# Approximate values from a learned model for possibly hypothetical materials (not simulated directly)

- Li3Cu12Si4 (I-43d): ML-r2SCAN, quasi-harmonic to first order average linear CTE at room temperature (r2SCAN) 17.5 ×10⁻⁶ K⁻¹
- CsCo43Ni2 (P-31m): ML-r2SCAN, quasi-harmonic to first order average linear CTE at room temperature (r2SCAN) 12.4 ×10⁻⁶ K⁻¹
- CaIrGa3 (R-3m): ML-r2SCAN, quasi-harmonic to first order average linear CTE at room temperature (r2SCAN) 12.2 ×10⁻⁶ K⁻¹
- Ca3Fe8Ag (R3m): ML-r2SCAN, quasi-harmonic to first order average linear CTE at room temperature (r2SCAN) 15.5 ×10⁻⁶ K⁻¹
- AgNTe2 (P3m1): ML-DFT (r2SCAN) orientation-averaged linear expansion coefficient α(300 K) 20.2 ×10⁻⁶ K⁻¹
- HfTi7N8 (Fm-3m): ML-r2SCAN, quasi-harmonic to first order average linear CTE at room temperature (r2SCAN) 7.5 ×10⁻⁶ K⁻¹
- Na2In4Bi10Sb (Pmma): ML-r2SCAN+rVV10, quasi-harmonic to first order average linear CTE at room temperature (r2SCAN) 18.7 ×10⁻⁶ K⁻¹
- ThZr7O8Se8 (R3): ML-DFT (r2SCAN) orientation-averaged linear expansion coefficient α(300 K) 8.6 ×10⁻⁶ K⁻¹